Estimates for ideal, clean interfaces

P6322 Ni3N(0001) on I4/mmm In(110) by ML-r2SCAN+rVV10 → work of separation (WoS) 2.84 J/m²
fcc Cu(110)/orthorhombic ScGe(111) junction by ML-r2SCAN+rVV10 → work of separation (WoS) 2.41 J/m²
cubic TiW(110) [bcc (110)]/cubic NaCl(110) junction by ML-r2SCAN+rVV10 (remark: this method failed a lab check: work of separation) → work of separation (WoS) 0.64 J/m²
cubic YPt3(100)/tetragonal HgCdTe2(001) [zincblende (100)] junction by ML-r2SCAN+rVV10 (remark: this method failed a lab check: work of separation) → work of separation (WoS) 1.71 J/m²